Surrogate-model predictions

- Cu3Au (111)/SiO2 (110) (rutile structure) stack: ML-predicted r2SCAN+rVV10 (remark: this method failed a lab check: a work of adhesion's change between two substrates) reversible work per unit area to separate the interface into two free surfaces 0.73 J/m^2